Crystal & Space group & Case & Theory & Remark & Result \\
\hline
Ag2I2F & No. 62 & - & ML-DFT-HSE06 & - & predicted band gap 0.00 eV \\
SrRhAlSi2(100) surface & No. 119 & - & ML-r²SCAN+rVV10 & - & work function 3.84 eV \\
Hf4MoIr3 & I4/mmm & (100) surface & ML-DFT-r2SCAN & - & surface energy 2.25 J/m2 \\
MgZn3Ti4O12 & No. 146 & O(i), growth conditions most conducive to defect formation & ML-r²SCAN with HSE06 band edges & further charges may be stable & formation energy with Fermi level in mid gap 2.99 eV \\
C(110) [Fd-3m] covered by BaSnF6(10-10) [R-3] & - & - & ML-r²SCAN+rVV10 & this method failed a lab check & work of separation 0.35 J/m² \\
Re2WCo20B6 & No. 225 & - & ML-DFT-r2SCAN & - & predicted band gap 0.00 eV \\
KTaO3/La0.5Y0.5Al0.25Sc0.75O3 on La0.5Y0.5ScO3(001) & - & - & an ML model of a dielectric-dependent hybrid + spin-orbit coupling & this method failed a lab check & hole barrier from the first layer into the second 0.00 eV \\
Ca4ThMg4Ga2Sn6 & No. 51 & - & ML-DFT-r2SCAN & - & plasma frequency 3.07 eV \\